Properties predicted by machine learning for known or invented materials (not calculations):

When Mg2GeSiAs4 (space group I-4) is calculated with ML-r2SCAN+rVV10, the shear modulus is 30.0 GPa.
We ran ML-PBEsol on a (101̄0) slab of AgCuSr₆ (space group P3̄1c, No. 163) and found that its electron work function is 2.62 eV.
When Rb7Zr6F31 (space group R-3) is calculated with ML-r2SCAN, the electron band mass is 32 m₀.
We ran ML-r2SCAN on InTl₃BaSe₄ (space group Ama2, No. 40) and found that its static dielectric constant is 23.2.
We ran ML-r2SCAN+rVV10 with HSE06 band edges on Sb(0001) in contact with X2 oxyorthosilicate-type Y₂SiO₅(1̄11) and found that its n-type SBH is 3.48 eV.
We ran ML-r2SCAN on the neutral V_{C} defect in Nb₅C₄ (space group C2/m, No. 12) (C-rich regime) and found that its ΔEf is 1.20 eV.
We ran ML-r2SCAN on a learned potential's paths on La migration by the interstitial mechanism in LaTcO4Cl (space group C2/m) (charge: 3, path: the easiest) and found that its activation energy for migration is 1.35 eV.
We ran ML-HSE06+SOC on the In₀.₈₁₂₅Ga₀.₁₈₇₅As₀.₇₅P₀.₂₅–Hg₀.₃₁₂₅Mg₀.₆₈₇₅S₀.₈₇₅Te₀.₁₂₅ heterointerface, (001) orientation, at the in-plane lattice constant of GaSb (remark: this method failed a lab check) and found that its conduction band discontinuity ΔEc (positive if higher in Hg₀.₃₁₂₅Mg₀.₆₈₇₅S₀.₈₇₅Te₀.₁₂₅) is 0.50 eV.
We ran ML-r2SCAN on CoLa₂Si₃ (space group P6/mmm, No. 191) and found that its bulk resistivity at room temperature is 62 uOhm cm.
We ran ML-HSE06 on Si27As4 (space group I-43m) and found that its electronic dielectric constant is 11.7.
We ran ML-HSE06 on the N_{Te} defect in garnet-type Zn₃Ca₃Te₂O₁₂ (remark: further charges may be stable) and found that its (0/-) thermodynamic transition level above the valence band edge is 1.88 eV.
When TiGa₂SrO₆ (space group C2/c, No. 15) is calculated with ML-HSE06, the electronic dielectric constant is 3.26.
We ran ML-r2SCAN+rVV10 on a (201) slab of SrZn(CCl)₄·5H₂O (space group C2/m, No. 12) (from the bulk band edges) and found that its ionization energy is 7.43 eV.
When LaPt2 on ZnO(0001) is calculated with ML-r2SCAN with HSE06 band edges (remark: this method failed a lab check), the n-type SBH is -0.41 eV.
We ran ML-r2SCAN with HSE06 band edges on a Ti₅Si₃/c-BN(001) Schottky contact (remark: this method failed a lab check) and found that its n-type SBH is 3.09 eV.
We ran ML-HSE06 on RhSr₂SbO₆ (space group P2₁/c, No. 14) and found that its estimated energy gap is 2.15 eV.